Task: estimate the ML-r2SCAN+U result for LiFe3CuWO8 [P-1].
Answer: predicted VBM–CBM gap 0.6 eV

Task: estimate the ML-r2SCAN meta-GGA result for RbAuH4 [C2/c].
Answer: hole effective mass m_p* 1.6 m_0

Task: estimate the ML-r2SCAN meta-GGA result for YAlRh2IrZn [Fddd].
Answer: compression modulus 158 GPa

Task: estimate the ML-r2SCAN+rVV10 result for Fm-3m MgO(100) on Pmc21 AlInN2(100) [wurtzite (11-20)] (remark: this method failed a lab check).
Answer: ideal work of separation 1.5 J m⁻²

Task: estimate the ML-r2SCAN with HSE06 band edges result for the ScPd–indium arsenide (001) interface (remark: this method failed a lab check).
Answer: electron injection barrier -0.6 eV

Q: What does ML-r2SCAN+rVV10 give for a dilute Mo solute in Bi [C2/m]?
A: The enthalpy of dissolution of the solute from its elemental form is 2.7 eV.

Task: estimate the ML-r2SCAN+rVV10 result for 1L germanium monosulfide in contact with arsenic (01-12).
Answer: unrelaxed work of adhesion 0.4 J m⁻²

Q: What does ML-DD-RSH-CAM give for Co_{Nb} in gallium niobate [I41md] (remark: further charges may be stable)?
A: The acceptor level (−1/0) above E_v is 1.3 eV.

Q: What does ML-r2SCAN+rVV10 give for Fm-3m Au(111) on I41/amd TbVO4(100) (remark: this method failed a lab check)?
A: The ideal work of separation is 0.6 J m⁻².

Task: estimate the ML-r2SCAN meta-GGA result for the (0001) Zr5Al3B surface [P63/mcm].
Answer: work function φ 3.3 eV

Q: What does ML-HSE06 hybrid DFT give for Ag4MoRuBr12 [P3m1]?
A: The predicted VBM–CBM gap is 0.5 eV.

Q: What does ML-HSE06 hybrid DFT give for the (010) surface of SrWO4 [P-1] (from the bulk band edges)?
A: The ionization potential (IP) is 8.0 eV.

Task: estimate the ML-r2SCAN+rVV10 result for the interface between barium (110) and yttrium fluoride (010) (remark: this method failed a lab check).
Answer: ideal work of separation 0.5 J m⁻²

Q: What does ML-HSE06 hybrid DFT give for cadmium aluminate [Pmn21]?
A: The predicted VBM–CBM gap is 4.2 eV.

Task: estimate the ML-r2SCAN meta-GGA result for a dilute Sb solute in α-tantalum.
Answer: enthalpy of dissolution of the solute from its elemental form -0.5 eV

Q: What does an ML model of a dielectric-dependent hybrid+SOC give for the lanthanum indate/Ba0.5Sr0.5ZrO3 heterojunction, strained to KNbO3 (001) (remark: this method failed a lab check)?
A: The valence band offset (first layer relative to the second layer) is 0.6 eV.

Task: estimate the ML-r2SCAN with HSE06's shift result for amorphous Al0.61Li0.3Ga0.09O1.2 (remark: a learned potential made the glass; this method failed a lab check).
Answer: predicted Tauc optical gap 5.0 eV

Q: What does ML-r2SCAN meta-GGA give for a dilute Ho solute in fcc copper?
A: The enthalpy of dissolution of the solute from its elemental form is 0.9 eV.

Q: What does ML-r2SCAN meta-GGA give for crystalline V3Ru on amorphous HfSiO4 (remark: a learned potential made the glass)?
A: The unrelaxed W_sep is 2.3 J m⁻².

Q: What does ML-r2SCAN meta-GGA give for KRb2PtO4 [R-3]?
A: The effective mass of electrons is 19 m_0.

Q: What does ML-r2SCAN meta-GGA give for H17C14N7O4 [P42nm]?
A: The ΔE_f is -0.2 eV/atom.

Task: estimate the ML-r2SCAN+rVV10 result for amorphous Mg0.53La0.28Zr0.19O1.33 (remark: a learned potential made the glass).
Answer: ρ 4.8 g/cm3

Task: estimate the ML-r2SCAN+rVV10 result for Li6TaVS8 [P-4m2] (remark: without LO-TO splitting).
Answer: highest-frequency Γ mode without LO–TO splitting 509 cm-1

Q: What does ML-r2SCAN meta-GGA give for amorphous Fe0.54P0.21Cr0.17Zr0.08 (remark: a learned potential made the glass; the modulus is about 15% above a fully relaxed glass's)?
A: The Young's modulus (Y) is 137 GPa.

Task: estimate the ML-RPBE result for the (0001) surface of Sr2Ni2Ge [R-3m].
Answer: OOH adsorption energy using the revised PBE functional of Hammer, Hansen and Nørskov 1.6 eV

Task: estimate the ML-HSE06 hybrid DFT result for N_{O} in aluminum niobate [C2/m] (remark: further charges may be stable).
Answer: acceptor level (−1/0) above E_v 2.2 eV

Task: estimate the ML-r2SCAN+rVV10 result for the (301) surface of Ag2Mg7S8 [I-4m2].
Answer: surface energy σ 0.7 J m⁻²

Task: estimate the ML-r2SCAN+rVV10 result for the (012) SrGaSbSe surface [Pca21].
Answer: ionization potential (IP) 4.4 eV

Task: estimate the ML-r2SCAN meta-GGA result for Sb3Ta on amorphous Al2O3 with 7 O/nm² between them (remark: a learned potential made the glass).
Answer: unrelaxed W_sep 1.8 J m⁻²

Task: estimate the ML-r2SCAN meta-GGA result for Mg3Zn3Ag2Pt3 [P4/mmm].
Answer: predicted VBM–CBM gap 0.0 eV

Task: estimate the ML-HSE06 hybrid DFT result for KInO2 [Pbca].
Answer: predicted VBM–CBM gap 3.2 eV

Task: estimate the ML-r2SCAN+rVV10 with HSE06 band edges result for Pc Ag2ZnSiS4(010) on Ibam SiS2(010).
Answer: valence band offset (film relative to the substrate) 0.5 eV